These calculated values have been blurred a little, so none is exact

compound, system, functional, binding energy (positive if they attract) (Lu_Hf(-1) + Sc_Hf(-1) → Lu_Hf–Sc_Hf(-2)) [eV]
monoclinic HfO₂, Sc dopant on a Hf site adjacent to a Lu dopant on a Hf site, approximate HSE06, -0.32